Approximate values from a learned model for materials that may not exist (not simulated directly)

MgAuScO3 in R3m / ML-HSEsol / estimated band gap: 3.2 eV
BaTa2O6 (barium metatantalate) in P4/mmm, tetragonal, at 300 K / ML-DFT (r2SCAN) / lattice thermal conductivity κ_l in the absence of isotopic disorder: 7 W/m-K
AgPdInF6 in P42nm, tetragonal / ML-DFT (r2SCAN) / estimated band gap: 1.3 eV
MgV4Sn3Ir3Pt6 in C2/m, monoclinic / ML-DFT (r2SCAN) / shear modulus: 79 GPa
NiHfO3 in R3c, rhombohedral / ML-r2SCAN+U (remark: without LO-TO splitting) / highest-frequency Γ mode without LO–TO splitting: 741 cm^-1
SnO in P4/mmm / ML-r2SCAN+U / average linear thermal expansion coefficient at room temperature: 22 ppm/K
Ti2Cu3 in I4/mmm / ML-DFT (r2SCAN) / estimated band gap: 0.0 eV
Ho3AlO6(010) slab in Cmc21, orthorhombic, from the bulk band edges / ML-hybrid DFT (HSE06) (remark: 4f levels left out) / ionization potential (IP): 7.9 eV
BaZn3CoAg2Ir2 in Cmcm, orthorhombic / ML-hybrid DFT (HSE06) / estimated band gap: 0.0 eV
Sc2GaVN2 in P63/mmc, hexagonal / ML-DFT (r2SCAN) / plasma frequency: 2.4 eV
Rb3PdF5 in P4/mbm, tetragonal / ML-DFT (r2SCAN) / hole eff. mass: 38 mₑ
CoCuHf4(210) slab in P4/mmm, tetragonal / an ML model of the study of adsorption in HSE06+D4 (starting from r2SCAN's structures) / H* adsorption energy ΔE_ads (hybrid DFT, HSE06+D4): -1.2 eV
ML SnSe/ZrSiSe interface / ML-r2SCAN+rVV10 with HSE06 band edges (remark: this method failed a lab check) / φ_Bn: 1.4 eV
Ti4GePt7 in I212121, orthorhombic / ML-DFT (r2SCAN) / room-temperature resistivity: 69 uOhm cm
KAgSe in P4/nmm, (001) surface / ML-DFT (r2SCAN) / ionization potential (IP): 2.4 eV
Y0.54Hf0.46O0.9N0.55 glass / ML-r2SCAN with HSE06's shift (remark: a learned potential made the glass; this method failed a lab check) / estimated band gap energy by the Tauc method: 3.4 eV